Compound; Space group; Functional; Width of hyperbolic range [eV]
Hf4ZrN4; I4/m; ML-r2SCAN meta-GGA; 0.00
Au8AgSb2; Immm; ML-r2SCAN meta-GGA; 0.00
Ba2Pt6ZnGe; C2/m; ML-r2SCAN meta-GGA; 0.00
LaMnAgSi2; I-4m2; ML-r2SCAN meta-GGA; 0.00
Sn4AsTeS2; P2/m; ML-r2SCAN+rVV10; 0.00
BaPd2As2; P4/mmm; ML-r2SCAN meta-GGA; 0.00
AgSiSn2; Pmma; ML-r2SCAN meta-GGA; 0.00
Zr5NiGe3; C2/c; ML-r2SCAN meta-GGA; 0.00
LaMgRh3; I-4m2; ML-r2SCAN meta-GGA; 0.00
ScAu3; P63/mmc; ML-r2SCAN meta-GGA; 0.00
Sr7Sc8Cu14Ni3; P4/mmm; ML-r2SCAN meta-GGA; 0.00
Ca2Rh5AlNi2; P4/mbm; ML-r2SCAN meta-GGA; 0.00
Zr8FeCuAg6Pt3; P3m1; ML-r2SCAN meta-GGA; 0.00
Ba2Al6Fe4SiGe2; Pmm2; ML-r2SCAN meta-GGA; 0.00
CeScCd; Pca21; ML-r2SCAN meta-GGA; 0.00
Ti10Cu2SiTe3Se8; P-6m2; ML-r2SCAN meta-GGA; 0.00